Surrogate-model predictions for possibly hypothetical materials (not first-principles results):

Calculations on R-3 ZnGeO3(0001) on Fddd Ag2SeO4(001) with ML-r2SCAN+rVV10 with HSE06 band edges yield a valence band step from Ag2SeO4 to ZnGeO3 of -0.8 eV.
Calculations on C2/c SrGeO3(10-1) on top of Pnma GdGaO3(100) with ML-r2SCAN+rVV10 with HSE06 band edges (remark: 4f levels left out) yield a valence band step from GdGaO3 to SrGeO3 of -0.5 eV.
With ML-r2SCAN+rVV10 with HSE06 band edges, we obtain for I41/a ZrGeO4(001) on top of I-42d CuInSe2(101) a valence band step from CuInSe2 to ZrGeO4 of -3.4 eV.
With ML-r2SCAN+rVV10 with HSE06 band edges, we obtain for R-3m NaHoS2(10-14) on Pm-3m SrTiO3(110) (remark: 4f levels left out) a valence band step from SrTiO3 to NaHoS2 of 1.9 eV.
Calculations on Imma Zn2SnO4(100) [spinel (110)] on R-3m KSmS2(0001), fit 3 with ML-r2SCAN+rVV10 with HSE06 band edges (remark: 4f levels left out) yield a valence band step from KSmS2 to Zn2SnO4 of -1.8 eV.
With ML-r2SCAN+rVV10 with HSE06 band edges, we obtain for C2/c Nb2O5(100) on top of P-3m1 CaZn2As2(0001) a valence band step from CaZn2As2 to Nb2O5 of -4.0 eV.
Calculations on P-3m1 Ba5Ta4O15(0001) on P63/mmc K3As(0001) with ML-r2SCAN+rVV10 with HSE06 band edges yield a valence band step from K3As to Ba5Ta4O15 of -3.6 eV.
With ML-r2SCAN+rVV10 with HSE06 band edges, we obtain for Pmn21 AgCu2PS4(110) on F-43m InAs(110) a valence band step from InAs to AgCu2PS4 of -0.5 eV.
Calculations on P-3m1 SrMg2As2(0001) on P2/c ScTaO4(010) with ML-r2SCAN+rVV10 with HSE06 band edges yield a valence band step from ScTaO4 to SrMg2As2 of 4.2 eV.
Calculations on P4/nmm BiOBr(001) on Pnnm FeP2(101) with ML-r2SCAN+rVV10 with HSE06 band edges yield a valence band step from FeP2 to BiOBr of -2.3 eV.
Calculations on 6H SiC(0001)B on top of P-3m1 SrMg2As2(0001) with ML-r2SCAN+rVV10 with HSE06 band edges yield a valence band step from SrMg2As2 to SiC of -0.4 eV.
With ML-r2SCAN+rVV10 with HSE06 band edges, we obtain for Pm-3m Ca3BiN(100) on top of F-43m TmNiSb(100) (remark: 4f levels left out) a valence band step from TmNiSb to Ca3BiN of 0.1 eV.
With ML-r2SCAN+rVV10 with HSE06 band edges, we obtain for F-43m BeTe(111)B on top of C2/c BiO2(111) a valence band step from BiO2 to BeTe of 1.8 eV.
Calculations on F-43m GaSb(110) on top of I4/mcm CsN3(112) with ML-r2SCAN+rVV10 with HSE06 band edges yield a valence band step from CsN3 to GaSb of 3.0 eV.
With ML-r2SCAN+rVV10 with HSE06 band edges, we obtain for Fm-3m CaF2(110) on top of Pm-3m ScF3(110) a valence band step from ScF3 to CaF2 of 0.2 eV.
With ML-r2SCAN+rVV10 with HSE06 band edges, we obtain for Cmcm SnSe(010) on top of R-3m Al4C3(0001), coincidence cell 2 a valence band step from Al4C3 to SnSe of 0.4 eV.
Calculations on P-4m2 CdZnTe2(100) [zincblende (110)] on top of P42/mnm TiO2(100) with ML-r2SCAN+rVV10 with HSE06 band edges yield a valence band step from TiO2 to CdZnTe2 of 2.7 eV.
With ML-r2SCAN+rVV10 with HSE06 band edges, we obtain for I4/mmm Ba2ZrS4(001) on P21/m HfSe3(10-1) a valence band step from HfSe3 to Ba2ZrS4 of -0.9 eV.
Calculations on Fm-3m LiCl(100) on top of Fm-3m SrTe(100) with ML-r2SCAN+rVV10 with HSE06 band edges yield a valence band step from SrTe to LiCl of -3.4 eV.
Calculations on P4/nmm PbBrF(001) on top of P4mm PbTiO3(100), coincidence cell 2 with ML-r2SCAN+rVV10 with HSE06 band edges yield a valence band step from PbTiO3 to PbBrF of -1.9 eV.
With ML-r2SCAN+rVV10 with HSE06 band edges, we obtain for P63mc ZnS(10-10) on top of Fd-3m ZnAl2S4(110) a valence band step from ZnAl2S4 to ZnS of 0.5 eV.
Calculations on Fm-3m HgF2(111) on top of P63/mmc MoS2(0001) with ML-r2SCAN+rVV10 with HSE06 band edges yield a valence band step from MoS2 to HgF2 of -2.3 eV.
Calculations on Fm-3m Na2O(111) on top of R3m InSe(0001) with ML-r2SCAN+rVV10 with HSE06 band edges yield a valence band step from InSe to Na2O of 0.6 eV.
Calculations on P-3m1 Nd2O2Se(0001) on top of I4/mmm Bi2O2Se(112), coincidence cell 2 with ML-r2SCAN+rVV10 with HSE06 band edges (remark: 4f levels left out) yield a valence band step from Bi2O2Se to Nd2O2Se of 0.2 eV.